Learned estimates of DFT results for real and hypothetical materials

Calculations on Cu(001)/Al-terminated 211 MAX-type Ta2AlC(0001) with ML-r²SCAN+rVV10 (remark: this method failed a lab check) yield a work of separation of 3.73 J/m².

Calculations on Zn(0001)/C40-type NbSi2(0001) with ML-r²SCAN+rVV10 (remark: this method failed a lab check) yield a work of separation of 2.27 J/m².

With ML-r²SCAN+rVV10, we obtain for Zr(0001)/C(0001) (graphite type) (remark: this method failed a lab check) a work of separation of 1.86 J/m².

With ML-r²SCAN+rVV10, we obtain for V(110)/orthorhombic perovskite-type SrHfO3(001) (remark: this method failed a lab check) a work of separation of 2.39 J/m².

Calculations on Ag(001)/X1 oxyorthosilicate-type La2SiO5(100) with ML-r²SCAN+rVV10 (remark: this method failed a lab check) yield a work of separation of 0.78 J/m².

Calculations on Hf(0001)/molybdenum disilicide-type WSi2(001) with ML-r²SCAN+rVV10 (remark: this method failed a lab check) yield a work of separation of 4.43 J/m².

With ML-r²SCAN+rVV10, we obtain for Ag(111)/ζ-Fe2N-type V2C(110) (remark: this method failed a lab check) a work of separation of 2.54 J/m².

Calculations on Pb(001) on YF3(010) (β-YF3 structure) with ML-r²SCAN+rVV10 (remark: this method failed a lab check) yield a work of separation of 0.25 J/m².

Calculations on Tl(0001)/tugarinovite-type WO2(100) with ML-r²SCAN+rVV10 (remark: this method failed a lab check) yield a work of separation of 0.85 J/m².

With ML-r²SCAN+rVV10, we obtain for Ag(001)/scheelite-type CaWO4(112) (remark: this method failed a lab check) a work of separation of 0.55 J/m².

With ML-r²SCAN+rVV10, we obtain for Tl(0001)/Si3N4(0001) (α-silicon nitride type) (remark: this method failed a lab check) a work of separation of 0.79 J/m².

Calculations on Mo(110)/O-terminated delafossite-type PdCoO2(0001) with ML-r²SCAN+rVV10 (remark: this method failed a lab check) yield a work of separation of 4.39 J/m².